Surrogate-model predictions

We ran ML-r2SCAN+rVV10 on Im-3m Li(100) on Ibam SiS2(010) (remark: this method failed a lab check: work of separation) and found that its ideal work of separation (W_sep) is 0.46 J/m^2. When the Ni₃C (101̄4) (R3̄c)/Y₂GeO₅ (201̄) (C2/c) interface is calculated with ML-r2SCAN+rVV10 (remark: this method failed a lab check: work of separation), the ideal work of separation (W_sep) is 1.45 J/m^2. We ran ML-r2SCAN+rVV10 on the NbTe₄ (110) (P4/mcc)/P (010) (Cmce) interface (remark: this method failed a lab check: work of separation) and found that its ideal work of separation (W_sep) is 0.22 J/m^2. We ran ML-r2SCAN+rVV10 on WSi₂ (110) covered by Hf (0001) (remark: this method has passed no lab check, and failed one on pairs that react) and found that its separation work is 4.53 J/m^2.